{"formula": "orthorhombic CrB(111)/cubic Cu3NbSe4(110), coincidence cell 2", "xc": "ML-r2SCAN+rVV10 with HSE06 band edges", "remark": "this method failed a lab check", "n-SBH [eV]": 0.98}
{"formula": "a-Te66Ga16Se10As8", "xc": "ML-r2SCAN+D3", "remark": "a learned potential made the glass", "estimated gap without tail states [eV]": 0.98}
{"formula": "(100)-oriented lanthanum indate surface", "sg": "Pnma, No. 62", "case": "from the bulk band edges", "xc": "ML-r2SCAN", "ionization potential [eV]": 6.10}
{"formula": "(10-1)-oriented AlO6ScSrTi surface", "sg": "Pc, No. 7", "xc": "ML-r2SCAN", "ionization potential [eV]": 6.02}
{"formula": "HfRuIr2", "sg": "Cmcm", "xc": "ML-r2SCAN, quasi-harmonic to first order", "average linear CTE at 300 K (r2SCAN) [×10⁻⁶ K⁻¹]": 7.0}
{"formula": "(11-20)-oriented BrCa6F2N3 surface", "sg": "P-3m1, No. 164", "xc": "ML-r2SCAN", "specific surface energy [J/m2]": 0.92}
{"formula": "Ca3Cu2", "sg": "R-3, No. 148", "xc": "ML-r2SCAN", "formation energy from the elements [eV/atom]": -0.06}
{"formula": "Bi(0001) on LiTaO3(10−10) (lithium niobate structure)", "xc": "ML-r2SCAN+rVV10 with HSE06 band edges", "n-SBH [eV]": 1.58}